This document contains no calculations or measurements, only machine-learned estimates of what each named method would give. Some random noise has been added.

[estimated r2SCAN] The relaxed work of adhesion for the In(101)/δ-MoN-type MoN(0001) interface with S at an areal density of 13.2 nm^-2 (remark: not checked against measurements) is 1.3 J/m2.
Density functional theory with estimated r2SCAN puts the work of adhesion (energy per area to part the interface into relaxed surfaces, leaving the impurity where the energy is lower) for zircon-type HfSiO4(101) coated with Nb(110), with an amount of Si equivalent to 0.55 ML at the boundary (remark: not checked against measurements) at about 0.8 J/m2.
For a layer of Cd(0001) on a substrate of B-ended Ta2B(001) (CuAl2 structure) with 7.0 atoms of Zr per square nanometre sandwiched between them (remark: not checked against measurements), the interfacial work of separation (both surfaces relaxed, impurity retained by the one that binds it more strongly) expected from estimated r2SCAN is 2.28 J/m².
The value we adopt for the estimated r2SCAN work of adhesion (energy per area to part the interface into relaxed surfaces, leaving the impurity where the energy is lower) of an overlayer of Nb(110) on BaF2(110) (fluorite structure) with B at 0.59 monolayer coverage at the buried interface (remark: not checked against measurements) is 0.65 J/m².
With exchange and correlation described by estimated r2SCAN, the relaxed interfacial work of separation for baddeleyite-type ZrO2(111) coated with In(101), with 10.8 atoms/nm² of Mg at the boundary (remark: not checked against measurements) is 0.86 J/m2.
Modelling the Cu(001)/V2C(111) (ζ-Fe2N structure) interface with a sheet density of 1.1e15 Cl atoms per cm² (remark: this method has passed no lab check, and failed one on pairs that react) with estimated r2SCAN+rVV10, one finds that the impurity-modified work of separation is 0.8 J/m2.
In this work, the work of separation (relaxed, with the impurity staying on whichever surface gives the lower energy) for the Ir(001)/lithium metasilicate-type Li2SiO3(100) boundary decorated with F at 2/3 monolayer coverage (remark: not checked against measurements) at the estimated r2SCAN level is about 0.6 J/m².
The estimated r2SCAN+rVV10 result for the relaxed film-substrate work of separation of corundum-type Al2O3(0001) covered first with an amount of O equivalent to 1.25 ML and then with Na(110) (remark: this method failed a lab check: a work of adhesion's change between two substrates) is 1.6 J/m2.
